Calculated results with some random noise added

Formula; System; Functional; Remark; Result
wurtzite BeO; C(O) diffusing via V(O), q = -2; approximate HSE06; At the highest saddle the closed shell isn't the lowest electronic state; diffusion barrier (within the (0 0 1) plane) 4.95 eV
3C-SiC; diffusing N interstitials carrying total charge +1, unpaired electrons: 2; approximate HSE06; "If the spin changes on the way, to 0 unpaired electrons, the barrier in r2SCAN could be as low as 1.42 eV; If the spin changes on the way, to 0 unpaired electrons, the barrier in HSE06 could be as low as 1.19 eV"; diffusion barrier (in all three dimensions) 3.38 eV
TiO2; interstitial W, q = +6, anatase; approximate HSE06; In r2SCAN a form with the displaced host atom further from the guest, or the host further rearranged, lies up to 0.5 eV below the lowest compact form; kinetic barrier to long-range diffusion (in all three dimensions) 2.82 eV
bixbyite Sc2O3; interstitial Fe atom in charge state +3, unpaired electrons: 5; approximate r2SCAN; -; migration barrier (in all three dimensions) 1.74 eV